# Output of a DFT surrogate for materials that may not exist

[ML-r2SCAN+rVV10] AgGaS₂ (101) with a Sr₂Nb₅O₉ (001) overlayer (remark: this method failed a lab check): work of separation = 1.14 J/m²
[ML-r2SCAN+rVV10] amorphous Ge₀.₂₁Te₀.₃₂Se₀.₄₇ (remark: a learned potential made the glass): formation energy = -0.07 eV/atom
[ML-r²SCAN] HoZnAlGe₂(112̄0) in P3m1: adsorption energy of COOH by r2SCAN = -1.64 eV
[ML-r²SCAN] Rh2Ni3Ir in P4/mmm: shear modulus = 120 GPa
[ML-r2SCAN+rVV10] Ca₈Mg₃Pb₃Se₃S₆ in Imm2: formation energy = -1.80 eV per atom
[ML-r2SCAN+rVV10] K (110) bonded to O-terminated PtCoO₂ (0001) (remark: this method failed a lab check): work of separation = 2.06 J/m²
[ML-r2SCAN+rVV10] bilayer LaBr₃ (remark: this method failed a lab check): work of separation = 0.286 J/m²
[ML-PBEsol with spin–orbit coupling] Ca₃PtIn₅ in P6̄2m: resistivity at 300 K = 24.1 μΩ cm